A fitted model's guesses for known or invented materials (not simulated directly):

ML-r²SCAN predicts that Mg2Pt9Sb [P4/mmm] has an optical reflectivity R at 450 nm of 63.3 %.
ML-r²SCAN predicts that CeIn2 [Imma] has an optical reflectivity R at 450 nm of 54.4 %.
ML-r²SCAN gives RhGaSi2 [I4/mmm] an optical reflectivity R at 450 nm of 54.0 %.
ML-r²SCAN gives Cr8Co2C [P-62c] an optical reflectivity R at 450 nm of 58.6 %.